Learned estimates of DFT results for possibly hypothetical materials (not calculations)

Ag$_{2}$O$_{2}$SeTh (Cc) | ML-r2SCANh | E$_{f}$: -2.02 eV/atom
FePZn (Pbcm) | ML-r²SCAN | E$_{f}$: -0.20 eV/atom